ML-HSE06+SOC gives the GaAs1−xPx (x = 0.0625)/Zn0.375Cd0.625S0.9375Se0.0625 interface on a (001) GaAs substrate (remark: this method failed a lab check) a conduction-band edge of Zn0.375Cd0.625S0.9375Se0.0625 above that of GaAs0.9375P0.0625 of -0.4 eV.